# Predictions of a model fitted to DFT for known or invented materials

According to ML-r²SCAN+rVV10, Sr3NbAs3O [Pnma, no. 62] has a conduction-band effective mass of 1.0 m_0.
According to ML-r²SCAN, LiYMgBiF9 [P-4, no. 81] has a conduction-band effective mass of 2.5 m_0.
According to ML-r²SCAN, CsBaLaF6 [P312, no. 149] has a conduction-band effective mass of 0.6 m_0.
At the ML-r²SCAN level, BiMgMnO6 [P-1, no. 2] shows a conduction-band effective mass of 1.6 m_0.
At the ML-r²SCAN level, SrZrSi2O7 [C2, no. 5] shows a conduction-band effective mass of 4 m_0.
At the ML-r²SCAN+rVV10 level, (PH4)Br·3HF [R3, no. 146] shows a conduction-band effective mass of 0.7 m_0.
According to ML-HSE06 with spin-orbit coupling where it matters, over all directions, BiMgZnInO6 [Pna2_1, no. 33] has a conduction-band effective mass of 0.3 m_0.
According to ML-r²SCAN+U, ScRhF6 [P-31c] has a conduction-band effective mass of 3 m_0.